{"formula": "P6Sc3Si4", "sg": "P21/m", "case": "at 300 K", "xc": "ML-DFT-r2SCAN", "heat-capacity-weighted mean anharmonic linewidth relative to frequency (%)": 0.89}
{"formula": "LaBiGeO6", "sg": "C2/c", "case": "at 300 K", "xc": "ML-DFT-r2SCAN", "heat-capacity-weighted mean anharmonic linewidth relative to frequency (%)": 1.44}
{"formula": "CaIn2Li3O12V2", "sg": "P-1", "case": "at 300 K", "xc": "ML-r²SCAN+U", "heat-capacity-weighted mean anharmonic linewidth relative to frequency (%)": 5.01}
{"formula": "O6PtSZn", "sg": "P-31c", "case": "at 300 K", "xc": "ML-DFT-r2SCAN", "heat-capacity-weighted mean anharmonic linewidth relative to frequency (%)": 1.38}
{"formula": "BaCd3P6Sn3Sr2", "sg": "Cmc21", "case": "at 300 K", "xc": "ML-r²SCAN+rVV10", "heat-capacity-weighted mean anharmonic linewidth relative to frequency (%)": 2.23}
{"formula": "La2Ho3Al2RhO12", "sg": "P-1", "case": "at 300 K", "xc": "ML-DFT-r2SCAN", "heat-capacity-weighted mean anharmonic linewidth relative to frequency (%)": 2.31}
{"formula": "FeAsP", "sg": "Pmn21", "case": "at 300 K", "xc": "ML-DFT-r2SCAN", "heat-capacity-weighted mean anharmonic linewidth relative to frequency (%)": 0.21}
{"formula": "Al2CoLi2O7W", "sg": "P21", "case": "at 300 K", "xc": "ML-r²SCAN+U", "heat-capacity-weighted mean anharmonic linewidth relative to frequency (%)": 1.72}